Task: estimate the ML-DFT (r2SCAN) result for CsInMo2O8 in P-3m1.
Answer: effective mass of a hole (m*h) 4.5 m_e

Task: estimate the ML-r²SCAN+U result for nickel dichromate in P-1.
Answer: effective mass of a hole (m*h) 8.3 m_e

Task: estimate the ML-r²SCAN+rVV10 result for K8CdHg3Br12Cl4 in P-42m.
Answer: effective mass of a hole (m*h) 2.41 m_e

Task: estimate the ML-r²SCAN+U result for Li3CoO3 in P-1.
Answer: effective mass of a hole (m*h) 8.4 m_e

Task: estimate the ML-r²SCAN+U result for SrCo2O4 in Pmmn.
Answer: effective mass of a hole (m*h) 4.0 m_e

Task: estimate the ML-DFT (r2SCAN) result for La2BiAl3O9 in Pbam.
Answer: effective mass of a hole (m*h) 2.37 m_e

Task: estimate the ML-r²SCAN+rVV10 result for Mg2CdZnSe4 in I-42m.
Answer: effective mass of a hole (m*h) 1.00 m_e

Q: What does ML-r²SCAN+rVV10 give for P14H10Bi2OSe in Pc?
A: The effective mass of a hole (m*h) is 1.61 m_e.

Task: estimate the ML-r²SCAN+U+rVV10 result for RbMgVCl6 in P-4m2.
Answer: effective mass of a hole (m*h) 11.6 m_e

Q: What does ML-DFT (r2SCAN) give for Na2TlLaO4 in I-42m?
A: The effective mass of a hole (m*h) is 2.76 m_e.

Task: estimate the ML-r²SCAN+U result for CsMnCl3·2H2O in Pcca.
Answer: effective mass of a hole (m*h) 11.9 m_e

Task: estimate the ML-r²SCAN+rVV10 result for KCeF5 in P3c1.
Answer: effective mass of a hole (m*h) 9.0 m_e